Estimates, from a fitted model

# ML-estimated Debye temperature θ_D [K]; ML-estimated thermal conductivity [W/(m K)]; ML-estimated bulk modulus [GPa]
FeNa12I4C26Cl12O2 is 200 1.58 15.7
K0.4Ba0.6SbO3 is 448 3.01 127
CoMn2 is 437 16.6 131
Mo4Re2Ti8 (space group R-3) is 377 19.2 183
Mg2BaS is 277 15.4 38.4
Ca2LaFe8As24P2 is 409 3.00 117
FeTiTe is 368 12.2 122
Ca2SrAs2 is 267 3.42 38.0
I0.58Rh0.324In0.036O2 (space group Pa-3) is 262 2.17 43.0
ZrSb (space group P63/mmc) is 295 10.5 93
Fe7Mg4As6 is 316 2.59 92
NiMg4 is 371 43.7 52
YbSi2 is 355 20.5 84
V2Al20Sb is 429 15.2 92
PrBSe3 is 231 1.26 53
FeGa2.59In0.41 (space group P42/mnm) is 376 2.98 94
Ta2V0.6Si3.4 is 488 12.8 197
RbTe3Co3 is 164 1.10 27.3
Y4Ga12Pd is 346 20.3 85
LiSrSbS4 is 244 1.24 30.9
Ga0.77Ni0.23 (space group Fm-3m) is 331 27.3 98
EuCsSiSe4 is 152 0.87 22.8
GeW is 398 13.3 227
Be13Hf is 864 53 132
HfSn3 is 221 26.0 84
VRuAuSi (space group F-43m) is 244 5.5 204
Ti0.6118Mn2.0482B2Rh5 is 377 9.7 226
Ge2Bi2Se6S is 186 0.61 35.6
Li2KAs2 is 286 1.93 27.1
Ce2CZn4 is 270 2.90 79
As10O19 is 283 3.16 31.5
AlSc2H6 is 636 30.4 70